At the ML-r2SCAN+rVV10 level, Sr$_{8}$Rh$_{3}$Ag in No. 166 shows an imaginary part of the dielectric constant due to interband transitions at 0.5 eV of 38.7.
According to ML-r²SCAN, La$_{2}$CoCu$_{3}$As$_{4}$ in No. 115 has a Young modulus of 117 GPa.
At the ML-r²SCAN level, SrIn3BiRh in Pmma shows a reflectivity at 450 nm of 57.6 %.
At the ML-HSE06 + spin-orbit coupling level, In0.8125Ga0.1875As/In0.625Ga0.375P on In0.875Al0.125As(001) shows a predicted band gap E$_{g}$ of In$_{0.8125}$Ga$_{0.1875}$As of 0.346 eV.
According to ML-r2SCAN+U, MgV$_{3}$P$_{6}$O$_{24}$ in No. 1 has a hole density-of-states effective mass of 9.0 m₀.
According to ML-r2SCAN+rVV10 shifted to the HSE06 gap, C$_{2}$H$_{9}$AsN$_{4}$O$_{4}$S in No. 2 has an optical absorption coefficient for vertical transitions at a wavelength of 589 nm of 0.0 per μm.
According to ML-r2SCAN shifted to the HSE06 gap, Sc2AlVO7 in P21/m has a refractive index at a wavelength of 589 nm of 2.27.
According to ML-r²SCAN, LuNi$_{2}$Si$_{3}$ in No. 139 has an interconnect figure of merit ρλ of 14.6 ×10⁻¹⁶ Ω m².
According to ML-r2SCAN+rVV10, ZnSn2Sb3 in Cc has a ħω_p (max) of 3.01 eV.
According to ML-r²SCAN, CeCdAsO in No. 129 has a stiffness matrix element C$_{33}$ of 90 GPa.
At the ML-r²SCAN level, Sr$_{2}$NiGe$_{2}$Si in No. 166 shows a mean interband ε″ (800–2500 nm) of 16.0.
According to ML-r²SCAN, ScPd$_{5}$Pt$_{2}$ in No. 139 has a compressional wave velocity of 4.60 km s⁻¹.
According to ML-r²SCAN, Ir4PtAl5 in P4/mmm has a cohesive energy E$_{c}$ of 6.25 eV/atom.
According to ML-r2SCAN + spin-orbit coupling, Fr2RbInCl6 in Fm-3m has a spin splitting of the valence band of 0.00 meV.
According to ML-r²SCAN, CsCa$_{2}$La$_{2}$TlF$_{12}$ in No. 2 has a Debye temperature from the mean lattice vibrational frequency of 393 K.
At the ML-r2SCAN+rVV10 level, MgHgZn$_{2}$S$_{4}$ in No. 121 (for T = 300 K) shows a median speed of heat-carrying phonons of 2.02 km s⁻¹.
At the ML-r²SCAN level, Fe$_{6}$Ni$_{3}$Sn$_{4}$Ge$_{2}$ in No. 139 shows a stiffness matrix element C$_{66}$ of 50.7 GPa.
According to ML-r²SCAN, Zr$_{2}$IrGa$_{3}$ in No. 8 has a universal anisotropic index of 0.74.
At the ML-r²SCAN level, In$_{5}$SnBi in No. 123 shows a K/μ of 6.33.
According to ML-r²SCAN, Ba$_{3}$Si$_{4}$ in No. 71 has a density of states at the Fermi energy of 0.538 per eV per atom.
At the ML-PBEsol+U level, MgMoF5 in C2/c shows a highest infrared intensity among the vibrational modes of 658 km/mol.
According to ML-HSE, In$_{2}$Ga$_{3}$P$_{3}$Se$_{3}$ in No. 8 has a volume per atom of 24.5 Å3/atom.
At the ML-r²SCAN level, Sc8P3Te4Se in R-3m shows a stiffness matrix element C$_{13}$ of 51 GPa.
According to ML-GGA-PBEsol, Sr$_{4}$Tb$_{6}$Al$_{7}$Cu$_{3}$Rh$_{2}$ in No. 164 has a D$_{calc}$ of 6.22 g/cm3.